Estimates for ideal, clean interfaces

Compound  Method  Remark  Result
Pm-3m TiIr3(111) on P6/mmm AlB2(0001)  estimated r2SCAN+rVV10  -  ideal work of separation (W_sep) 4.81 J/m²
hexagonal AlN(11-20) on a rhombohedral MgB9N(0001) substrate  estimated r2SCAN+rVV10  -  ideal work of separation (W_sep) 2.4 J/m²
hexagonal Hf(10-11) on a cubic ZnGa2O4(110) substrate  estimated r2SCAN+rVV10  this method failed a lab check: work of separation  ideal work of separation (W_sep) 3.68 J/m²
orthorhombic Hf3AlN(021) on a monoclinic ZrTe3(001) substrate  estimated r2SCAN+rVV10  -  ideal work of separation (W_sep) 1.74 J/m²
Cu(111) on Ta2C(01−11) (anti-CdI2 structure)  estimated r2SCAN+rVV10  this method has passed no lab check, and failed one on pairs that react  separation work 3.34 J/m²
P-3m1 ZrTe2(0001) on P-3m1 Mg3Sb2(10-11)  estimated r2SCAN+rVV10  this method failed a lab check: work of separation  ideal work of separation (W_sep) 0.42 J/m²
delafossite PtCoO2(0001) on a tetragonal TaO2(101) substrate  estimated r2SCAN+rVV10  -  ideal work of separation (W_sep) 4.81 J/m²
Ir(001) on PtSi(111) (MnP structure)  estimated r2SCAN+rVV10  this method has passed no lab check, and failed one on pairs that react  separation work 4.23 J/m²
tetragonal Nb3Si2(110) on an orthorhombic Sr2Nb2O7(010) substrate  estimated r2SCAN+rVV10  this method failed a lab check: work of separation  ideal work of separation (W_sep) 1.28 J/m²
Pnma LaScO3(100) on F-43m AlP(110)  estimated r2SCAN+rVV10  -  ideal work of separation (W_sep) 1.96 J/m²
monoclinic Pd7Se2(001) on a CsCl-type LiTl(100) substrate  estimated r2SCAN+rVV10  -  ideal work of separation (W_sep) 2.25 J/m²
P42/mnm MoO2(101) on P-62m Pd2Si(11-21)  estimated r2SCAN+rVV10  -  ideal work of separation (W_sep) 2.1 J/m²